According to ML-r²SCAN, Hg2B2Mo3O14 in P4bm has a r2SCAN E<sub>g</sub> w/o SOC of 2.88 eV.
According to ML-r²SCAN, chondrodite (Mg<sub>5</sub>Si<sub>2</sub>O<sub>8</sub>F<sub>2</sub>) has a r2SCAN E<sub>g</sub> w/o SOC of 5.96 eV.
At the ML-r²SCAN level, C<sub>6</sub>H<sub>12</sub>N<sub>4</sub>TeS in P-1, No. 2 shows a r2SCAN E<sub>g</sub> w/o SOC of 2.40 eV.
At the ML-r²SCAN level, Ge<sub>15</sub>H<sub>16</sub>N<sub>4</sub>O in P-1, No. 2 shows a r2SCAN E<sub>g</sub> w/o SOC of 1.83 eV.
At the ML-r²SCAN level, ordered MgAl<sub>0.5</sub>In<sub>0.5</sub>F<sub>5</sub> in C2/c, No. 15 shows a r2SCAN E<sub>g</sub> w/o SOC of 6.28 eV.
According to ML-r²SCAN, LiAlBe2H8 in P-3 has a r2SCAN E<sub>g</sub> w/o SOC of 5.09 eV.
At the ML-r²SCAN level, Ba<sub>2</sub>H<sub>3</sub>Br in P-3m1, No. 164 shows a r2SCAN E<sub>g</sub> w/o SOC of 2.65 eV.
According to ML-r²SCAN, Pb<sub>6</sub>SO<sub>6</sub>(BO<sub>3</sub>)<sub>2</sub> in Cmcm, No. 63 has a r2SCAN E<sub>g</sub> w/o SOC of 3.13 eV.
At the ML-r²SCAN level, Na2MnCr2S6 in C2/m shows a r2SCAN E<sub>g</sub> w/o SOC of 0.84 eV.
At the ML-r²SCAN level, LiAuCl2 in R-3m shows a r2SCAN E<sub>g</sub> w/o SOC of 2.91 eV.
According to ML-r²SCAN, RbTl<sub>2</sub>AgTe<sub>2</sub> in Ibam, No. 72 has a r2SCAN E<sub>g</sub> w/o SOC of 1.08 eV.
According to ML-r²SCAN, CsTi<sub>2</sub>AsP<sub>2</sub>O<sub>12</sub> in C2, No. 5 has a r2SCAN E<sub>g</sub> w/o SOC of 3.11 eV.